Machine-learning estimates, not calculations

{"formula": "orthorhombic BaBr2 (100) covered by C49 ZrSi2 (021)", "xc": "ML-r²SCAN+rVV10", "remark": "this method failed a lab check: work of separation", "interface separation energy [J/m2]": 0.4}
{"formula": "Fm-3m TiN(100) on R-3m GaGeTe(0001)", "xc": "ML-r²SCAN+rVV10", "remark": "this method failed a lab check: work of separation", "interface separation energy [J/m2]": 0.5}
{"formula": "Pnma MoGe2(001) on P63/m Ba4Ta2O9(0001)", "xc": "ML-r²SCAN+rVV10", "remark": "this method failed a lab check: work of separation", "interface separation energy [J/m2]": 0.7}
{"formula": "orthorhombic Ru2Si (100) covered by rhombohedral MoB2 (01-12)", "xc": "ML-r²SCAN+rVV10", "interface separation energy [J/m2]": 4.8}
{"formula": "monoclinic ScTaO4 (110) covered by cubic SrTl (111)", "xc": "ML-r²SCAN+rVV10", "remark": "this method failed a lab check: work of separation", "interface separation energy [J/m2]": 1.3}
{"formula": "trigonal Li2CeP2 (0001) covered by zinc-blende BeTe (111)B", "xc": "ML-r²SCAN+rVV10", "interface separation energy [J/m2]": 0.9}
{"formula": "β-YSF (10-10) covered by orthorhombic LaRh (010)", "xc": "ML-r²SCAN+rVV10", "remark": "this method failed a lab check: work of separation", "interface separation energy [J/m2]": 1.1}
{"formula": "monoclinic Cu2SiSe3 (010) covered by perovskite YScO3 (100)", "xc": "ML-r²SCAN+rVV10", "interface separation energy [J/m2]": 1.3}
{"formula": "P-3m1 MgBe2N2(0001) on F-43m AlAs(111)A", "xc": "ML-r²SCAN+rVV10", "interface separation energy [J/m2]": 0.8}
{"formula": "I4/mmm Gd2BiO2(001) on Pnma Ni2Si(001)", "xc": "ML-r²SCAN+rVV10", "interface separation energy [J/m2]": 2.8}
{"formula": "hexagonal Hf (0001) covered by hexagonal YCu5 (11-21)", "xc": "ML-r²SCAN+rVV10", "interface separation energy [J/m2]": 3.6}
{"formula": "rhombohedral TlBiTe2 (01-12) covered by rhombohedral In6WO12 (0001)", "xc": "ML-r²SCAN+rVV10", "interface separation energy [J/m2]": 0.6}
{"formula": "tetragonal PrOI (001) covered by fcc Pd (100)", "xc": "ML-r²SCAN+rVV10", "remark": "this method failed a lab check: work of separation", "interface separation energy [J/m2]": 0.7}
{"formula": "hexagonal Hf2S (10-12) covered by orthorhombic AuSn4 (010)", "xc": "ML-r²SCAN+rVV10", "interface separation energy [J/m2]": 2.6}
{"formula": "tetragonal BaSrTi2O6 (100) [perovskite (110)] covered by fcc Ag (110)", "xc": "ML-r²SCAN+rVV10", "remark": "this method failed a lab check: work of separation", "interface separation energy [J/m2]": 0.9}
{"formula": "tetragonal Pr2O2Te (101) covered by tetragonal BaTe3 (100)", "xc": "ML-r²SCAN+rVV10", "interface separation energy [J/m2]": 0.6}
{"formula": "cubic CsPbBr3 (100) covered by orthorhombic Sr2Sn (001)", "xc": "ML-r²SCAN+rVV10", "interface separation energy [J/m2]": 1.1}
{"formula": "cubic YNiBi (110) covered by cubic ScPt3 (110)", "xc": "ML-r²SCAN+rVV10", "remark": "this method failed a lab check: work of separation", "interface separation energy [J/m2]": 3.1}
{"formula": "zinc-blende ZnTe (100) covered by hexagonal Tc (10-10)", "xc": "ML-r²SCAN+rVV10", "remark": "this method failed a lab check: work of separation", "interface separation energy [J/m2]": 1.8}
{"formula": "cubic BaSnO3 (100) covered by tetragonal Mn3Ga (001)", "xc": "ML-r²SCAN+rVV10", "remark": "this method failed a lab check: work of separation", "interface separation energy [J/m2]": 2.4}
{"formula": "hexagonal CdS (0001)B covered by hexagonal Mg (0001)", "xc": "ML-r²SCAN+rVV10", "remark": "this method failed a lab check: work of separation", "interface separation energy [J/m2]": 1.1}
{"formula": "bcc Nb (100) covered by cubic HfN (100)", "xc": "ML-r²SCAN+rVV10", "interface separation energy [J/m2]": 4.8}
{"formula": "Pnma Pd3B(001) on Pm-3m ScPt3(100)", "xc": "ML-r²SCAN+rVV10", "interface separation energy [J/m2]": 3.5}
{"formula": "ZrO2-terminated cubic perovskite-structured BaZrO3 (001) covered by RuAl (110)", "xc": "ML-r²SCAN+rVV10", "remark": "this method failed a lab check: a work of adhesion's change between two substrates", "work of interfacial separation per unit area [J/m2]": 1.5}
{"formula": "L-Mg2NF (101) covered by hexagonal Hf (0001)", "xc": "ML-r²SCAN+rVV10", "remark": "this method failed a lab check: work of separation", "interface separation energy [J/m2]": 1.7}
{"formula": "orthorhombic perovskite-structured LaScO3 (100) covered by Pt3Sn (111)", "xc": "ML-r²SCAN+rVV10", "remark": "this method failed a lab check: a work of adhesion's change between two substrates", "work of interfacial separation per unit area [J/m2]": 1.2}
{"formula": "hexagonal Mg (10-11) covered by orthorhombic CaTi2O4 (001)", "xc": "ML-r²SCAN+rVV10", "interface separation energy [J/m2]": 1.3}
{"formula": "orthorhombic TlF (100) covered by hexagonal Ti3Se4 (10-10)", "xc": "ML-r²SCAN+rVV10", "remark": "this method failed a lab check: work of separation", "interface separation energy [J/m2]": 0.8}
{"formula": "cubic CaS (100) covered by tetragonal Cu2ZnGeSe4 (001)", "xc": "ML-r²SCAN+rVV10", "interface separation energy [J/m2]": 0.8}
{"formula": "Pnma TlF3(010) on P42/mnm MgSb2O6(100)", "xc": "ML-r²SCAN+rVV10", "interface separation energy [J/m2]": 1.7}
{"formula": "C2/m Nb6C5(021) on Fm-3m Rh(100)", "xc": "ML-r²SCAN+rVV10", "interface separation energy [J/m2]": 4.2}
{"formula": "orthorhombic Ir2Si (001) covered by hexagonal Ti2InN (0001)", "xc": "ML-r²SCAN+rVV10", "interface separation energy [J/m2]": 5.6}